These notes report only estimates from a machine-learned model of what the named methods would give, not calculations or measurements. Some random noise has been added.

The ML-predicted HSE06 functional places the E_bind (energy released on pairing) for neutral defects for the complex formed by selenium incorporated on the silicon sublattice and a zinc interstitial in zinc-blende SiGe (chemically ordered alloy) at 1.3 eV.
For In replacing Sn complexed with P replacing O (In_{Sn}–P_{O}) in rutile SnO2 (P4_2/mnm), we find the ML-predicted HSE06 pairing energy for neutral defects (energy cost of separating the pair) to be 0.7 eV.
For reference, the ML-predicted r2SCAN work of separation (relaxed, with the impurity staying on whichever surface gives the lower energy) for an interface holding H at 0.58 monolayer coverage between Pd(001) and ZrO<sub>2</sub>(101) (tetragonal zirconia type) (remark: not checked against measurements) is about 0.5 J/m2.
Note on a film of Ag(001) on W-ended tungsten carbide-type WC(0001) with 12.5 C atoms per square nanometre at the interface (remark: this method has passed no lab check, and failed one on pairs that react): film-substrate work of separation (including relaxation, with the impurity remaining on the surface where it is more stable) with ML-predicted r2SCAN+rVV10 is 1.94 J/m2.
Here the solute segregation energy (energy with the dopant at its preferred interface site less that with it in the semiconductor) for an interface between Mo<sub>2</sub>C and SiGe(100) containing the N_Si substitutional defect (remark: an idealized interface) is given by ML-predicted r2SCAN as -3.5 eV.
The entry for interstitial Pd in the interfacial region of Mg<sub>2</sub>La (relaxed from COD 2206344)/Si(111) (remark: an idealized interface) records the ML-predicted r2SCAN best-site segregation energy (interface minus semiconductor interior) as -2.3 eV.
